Formula & Symmetry & Case & Functional & Result \\
\hline
Ba2Ti6MnCl17 & I4/m & at 300 K & ML-r2SCAN+rVV10 & isotopically pure lattice thermal conductivity 0.75 W/(m·K) \\
As$_2$SeS$_2$ & No. 12 & - & ML-r2SCAN+rVV10 & κ$_L$ (avg., isotopically pure, 300 K, r2SCAN-BTE) 1.64 W/(m·K) \\